# Values estimated by a neural network for possibly hypothetical materials (not first-principles results)

Calculations on TiN(001) on ZnWO4(010) (wolframite structure) with ML-r²SCAN+rVV10 (remark: this method failed a lab check) yield a reversible work per unit area to separate the interface into two free surfaces of 1.10 J m-2.

Calculations on the Zr2Ni/ZnO (000-1) contact with ML-DFT (r2SCAN) yield an interfacial energy σ of -5.59 J m-2.

With ML-DFT (r2SCAN), we obtain for Mg4ZnCuAs2N2 [Cmc21] an enthalpy of formation of -0.57 eV atom⁻¹.

With ML-vdW-DF3-opt2, we obtain for the orthorhombic V2MnSi6(010) surface [Immm, #71] a surface energy σ of 2.15 J m-2.

Calculations on the (111) surface of Sr2LaIr [Amm2] with ML-DFT (r2SCAN) yield a workfunction of 2.58 eV.

Calculations on the hexagonal Sr3AlP3(11-20) surface [P6_3/m, #176] with ML-DFT (r2SCAN) yield an IP of 3.13 eV.

Calculations on W on Ac's site in Ac4O5S [P-3m1] with an ML model of the study of a defect (r²SCAN, against HSE06's band edges) (remark: further charges may be stable) yield a defect formation energy for a midgap Fermi level, minimized over the allowed atomic chemical potentials of 1.89 eV.

Calculations on amorphous Sb56Zn44 oxide with ML-r²SCAN+rVV10 (remark: a learned potential made the glass) yield a density of 5.98 g/cm3.

Calculations on Li2ZrF6 [P-3m1] with ML-r²SCAN+U yield an incompressibility of 59 GPa.

Calculations on tetragonal Si2OSeS2 [P-4n2, #118] with ML-DFT (r2SCAN) yield a CBM effective mass of 0.52 m_0.

With ML-DFT (r2SCAN), we obtain for monoclinic Cu3Ni9AsSe17 [Cc, #9] an enthalpy of formation of -0.29 eV atom⁻¹.

Calculations on the point defect Mn_In in hexagonal YInO3 [P6_3cm, #185] (in the growth that favours it most) with ML-r²SCAN with HSE06 band edges (remark: further charges may be stable) yield a formation energy with the Fermi level at midgap of 0.00 eV.